Estimates, from a fitted model

# ML-estimated c lattice parameter [Å]; ML-estimated highest phonon frequency [cm⁻¹]; ML-estimated formation enthalpy [eV/atom]; ML-estimated thermal conductivity λ [W/(m K)]; ML-estimated bulk modulus [gigapascals]
Ba3CaIrO6 (R-3c, rhombohedral): 12.6 619 -2.57 1.77 104
ErAl2Si5 (I4/mmm, tetragonal): 15.6 417 -0.25 22.9 89
NiPb4 (P4/nbm): 7.7 150 -0.01 16.3 47.8
CsVCO3F (P-6m2, hexagonal): 8.8 1411 -2.28 1.71 40.0
Li0.9Sc0.99Zr0.01O2 (I4_1/amd, tetragonal): 10.5 568 -3.34 7.3 125
YHoP2S8 (I4_1/amd, tetragonal): 11.3 585 -1.22 2.09 50.0
CeCrP3 (R3c, rhombohedral): 9.1 416 -0.94 3.32 106
Sb3Co10Sn (P-3m1): 5.8 286 -0.07 9.2 141
Cs3Mo2O9 (P6_3/m, hexagonal): 9.3 955 -2.05 1.21 20.6